Rough figures, taken from calculations and perturbed at random

1. wurtzite GaN, nearest-neighbour pair of the F interstitial and Be on the Ga sublattice: approximate HSE06 (remark: Be_Ga–F_i can rearrange into a lower defect; F_i can rearrange into a lower defect) binding energy for all-neutral constituents 2.19 eV
2. zinc-blende SiGe [F-43m], complex of one B atom in place of a host Si atom and Sn substituting for Ge at nearest-neighbour separation, an ordered alloy: approximate HSE06 (remark: B_Si–Sn_Ge(-1) can rearrange into a lower defect; B_Si(-1) can rearrange into a lower defect; Sn_Ge(0) can rearrange into a lower defect) pair binding energy (B_Si(-1) + Sn_Ge(0) → B_Si–Sn_Ge(-1)) -0.37 eV
3. zircon (ZrSiO4), one H atom in an interstitial position as a nearest neighbour of the H interstitial: approximate HSE06 complex binding energy for total charge -2 -0.63 eV
4. fluorite CaF2, H at an interstitial site with a single O atom replacing F as its nearest neighbour: approximate HSE06 energy of the 0/-2 transition above the valence band top 7.71 eV